Mn₂CrTeS₂ (Ibam), phosphorus substituting for chromium (PCr) | ML-DFT-HSE06 (remark: further charges may be stable) | (0/1+) donor level above the valence band: 0.73 eV
TeGaSN (Pca2₁), copper interstitial defect (Cuᵢ) | ML-r2SCAN with HSE06 band edges (remark: further charges may be stable) | (0/1+) donor level above the valence band: 1.22 eV
SrYF₅ (C2/c), magnesium substituting for yttrium (MgY) | ML-r2SCAN with HSE06 band edges (remark: further charges may be stable) | (0/1+) donor level above the valence band: 1.44 eV
AuAsO4 (C2/c), V on As's site | ML-r2SCAN with HSE06 band edges (remark: further charges may be stable) | (0/1+) donor level above the valence band: 0.40 eV
KBi₂CuS₄ (Cmc2₁), barium substituting for potassium (BaK) | ML-DFT-HSE06 (remark: further charges may be stable) | (0/1+) donor level above the valence band: 1.47 eV
CuO (copper(II) oxide) (Cccm), oxygen monovacancy (VO) | ML-DFT-HSE06 (remark: further charges may be stable) | (0/1+) donor level above the valence band: 0.63 eV
Cs₂ZnZrS₄ (Fddd), lithium substituting for zinc (LiZn) | ML-r2SCAN with HSE06 band edges (remark: further charges may be stable) | (0/1+) donor level above the valence band: 0.63 eV
Th2Se5 (Pbcn), Cl on Se's site | ML-r2SCAN with HSE06 band edges (remark: further charges may be stable) | (0/1+) donor level above the valence band: 1.36 eV
Ba2Co(OH)6 (P21/c), Cl on O's site | ML-r2SCAN with HSE06 band edges (remark: further charges may be stable) | (0/1+) donor level above the valence band: 2.98 eV
Bi₄MgO₈ (P1), lead substituting for bismuth (PbBi) | ML-DFT-HSE06 (remark: further charges may be stable) | (0/1+) donor level above the valence band: 0.55 eV
ordered MgTe₀.₇₅Se₀.₂₅ (R3m), tellurium self-interstitial (Teᵢ) | ML-DFT-HSE06 (remark: further charges may be stable) | (0/1+) donor level above the valence band: 0.46 eV
Cu₂TiO₄ (P4₃22), titanium monovacancy (VTi) | ML-DFT-HSE06 (remark: further charges may be stable) | (0/1+) donor level above the valence band: 0.49 eV
SrAl₂O(BO₃)₂ (R32), oxygen self-interstitial (Oᵢ) | ML-r2SCAN with HSE06 band edges (remark: further charges may be stable) | (0/1+) donor level above the valence band: 0.85 eV
Cu₃PSe₃S (Pmn2₁), selenium-on-sulfur antisite defect (SeS) | ML-r2SCAN with HSE06 band edges (remark: further charges may be stable) | (0/1+) donor level above the valence band: 0.01 eV
GaTaO₄ (gallium tantalate) (C2/m), tungsten substituting for tantalum (WTa) | ML-DFT-HSE06 (remark: further charges may be stable) | (0/1+) donor level above the valence band: 3.95 eV
CaMgSi (calcium magnesium silicide) (Pnma), cerium substituting for calcium (CeCa) | ML-r2SCAN with HSE06 band edges (remark: further charges may be stable) | (0/1+) donor level above the valence band: 0.13 eV
sodalite-type Mg₄P₆N₁₂S, iron substituting for nitrogen (FeN) | ML-DFT-HSE06 (remark: further charges may be stable) | (0/1+) donor level above the valence band: 2.17 eV
SrMg₅As₄ (I4₁/a), selenium substituting for arsenic (SeAs) | ML-DFT-HSE06 (remark: further charges may be stable) | (0/1+) donor level above the valence band: 1.69 eV
ordered In₀.₅Al₀.₅O (R3̄m), aluminum-on-indium antisite defect (AlIn) | ML-r2SCAN with HSE06 band edges (remark: further charges may be stable) | (0/1+) donor level above the valence band: 0.51 eV
Na₂ZnSnS₄ (Pc), cerium substituting for zinc (CeZn) | ML-r2SCAN+rVV10 with HSE06 band edges (remark: further charges may be stable) | (0/1+) donor level above the valence band: 2.89 eV
MgSiAsP (Cc), praseodymium substituting for magnesium (PrMg) | ML-r2SCAN with HSE06 band edges (remark: further charges may be stable; 4f levels left out) | (0/1+) donor level above the valence band: 1.78 eV
MgAl2S4 (Pnma), Li on Mg's site | ML-DFT-HSE06 (remark: further charges may be stable) | (0/1+) donor level above the valence band: 0.41 eV
Cu₂CdGeTeSe₃ (Cm), indium substituting for cadmium (InCd) | ML-r2SCAN+rVV10 with HSE06 band edges (remark: further charges may be stable) | (0/1+) donor level above the valence band: 0.78 eV
Sr₃BAsWO₆ (P6₃/mmc), carbon substituting for boron (CB) | ML-DD-RSH-CAM (remark: further charges may be stable) | (0/1+) donor level above the valence band: 1.81 eV